A fitted model's guesses for real and hypothetical materials:

La2MgMnO6 [R-3], neutral Mg vacancy, Mg-rich | ML-r2SCAN+U | defect formation energy: 9.01 eV
ZnO(10-10)/Si(110) interface | ML-r2SCAN+rVV10 with HSE06 band edges | valence band offset (film relative to the substrate): -2.23 eV